Br20Cs3Cu3Sc3Xe (space group P1) | ML-r2SCAN+rVV10 | electron effective mass 13 m_e
C14H18Ag2Br4P2 (space group P2_1/c) | ML-r2SCAN+rVV10 | electron effective mass 3 m_e
H3Hf3O6Sc (space group R-3c) | ML-r2SCAN+rVV10 | electron effective mass 1.6 m_e
Ir2S5Sn (space group P2/m) | ML-r2SCAN+rVV10 | electron effective mass 0.9 m_e
C10H14CrN2NaO8 (space group C2/c) | ML-r2SCAN+rVV10 | electron effective mass 17 m_e
CdMg2P2 (space group P-3m1) | ML-r2SCAN+rVV10 | electron effective mass 0.3 m_e
BaCaO12Ra4W2 (space group C2/m) | ML-r2SCAN | electron effective mass 0.9 m_e
Mo2TeS10 (space group P21212) | ML-r2SCAN+rVV10 | electron effective mass 1.8 m_e
CdF6InLi (space group P4_2nm) | ML-r2SCAN | electron effective mass 0.5 m_e
Nb2O15P4 (space group P-1) | ML-r2SCAN | electron effective mass 6 m_e
GaNbO6W (space group P4_2nm) | ML-r2SCAN | electron effective mass 3 m_e
BF3Gd2O3 (space group P2_1/c) | ML-r2SCAN | electron effective mass 40 m_e
CdCeK2O4 (space group P2/m) | ML-r2SCAN | electron effective mass 27 m_e
FrMn2Cl5 (space group Cmcm) | ML-r2SCAN+U+rVV10 | electron effective mass 5 m_e
perovskite GaO3Pr | ML-r2SCAN | electron effective mass 0.4 m_e
C10H8Br2HgZn2Se2 (space group P-1) | ML-r2SCAN+rVV10 | electron effective mass 1.7 m_e